monolayer BiOBr on Pd(100) / ML-r2SCAN+rVV10 with HSE06 band edges (remark: this method failed a lab check) / electron barrier: -0.23 eV
monolayer GaTe in contact with TaN(110) / ML-r2SCAN+rVV10 with HSE06 band edges (remark: this method failed a lab check) / electron barrier: 0.66 eV
monolayer PdSe2 in contact with Pt(111) / ML-r2SCAN+rVV10 with HSE06 band edges (remark: this method failed a lab check) / electron barrier: 1.05 eV
monolayer PtS2 in contact with Y(10-10) / ML-r2SCAN+rVV10 with HSE06 band edges (remark: this method failed a lab check) / electron barrier: 1.76 eV
monolayer Sb2Te3 in contact with Cr(110) / ML-r2SCAN+rVV10 with HSE06 band edges (remark: this method failed a lab check) / electron barrier: -0.23 eV
monolayer phosphorene in contact with Al(110) / ML-r2SCAN+rVV10 with HSE06 band edges (remark: this method failed a lab check) / electron barrier: 0.38 eV
monolayer GaTe in contact with NiSi2(110) / ML-r2SCAN+rVV10 with HSE06 band edges (remark: this method failed a lab check) / electron barrier: 0.86 eV
monolayer GaSe in contact with TaS2 / ML-r2SCAN+rVV10 with HSE06 band edges (remark: this method failed a lab check) / electron barrier: 2.45 eV